CaIBrN₂ (space group C2/m, monoclinic) by ML-r2SCAN + spin-orbit coupling → spin-splitting strength α in the conduction band 0.000 eV Å
RbCl₂ (space group C2/m, monoclinic) by ML-r2SCAN + spin-orbit coupling → spin-splitting strength α in the conduction band 0.000 eV Å
RbAuOH₃ (space group C2/c, monoclinic) by ML-r2SCAN + spin-orbit coupling → spin-splitting strength α in the conduction band 0.000 eV Å
K3Li3Al2F12 (space group Ia-3d) by ML-r2SCAN + spin-orbit coupling → spin-splitting strength α in the conduction band 0.000 eV Å
HfFr₃F₇ (space group P4/mbm, tetragonal) by ML-r2SCAN + spin-orbit coupling → spin-splitting strength α in the conduction band 0.000 eV Å
LaSi3AtS8 (space group P21/m) by ML-r2SCAN + spin-orbit coupling → spin-splitting strength α in the conduction band 0.000 eV Å
K₄CsH₅ (space group C2/m, monoclinic) by ML-r2SCAN + spin-orbit coupling → spin-splitting strength α in the conduction band 0.000 eV Å
CaSb2O4 (space group P42/mbc) by ML-r2SCAN + spin-orbit coupling → spin-splitting strength α in the conduction band 0.000 eV Å